Estimates, from a fitted model

For each compound: ML-estimated Debye temperature [kelvins]; ML-estimated formation enthalpy [eV per atom]; ML-estimated bulk modulus [GPa]; ML-estimated polycrystalline shear modulus [gigapascals]
Re$_2$EuTeC is 223, -0.37, 103, 52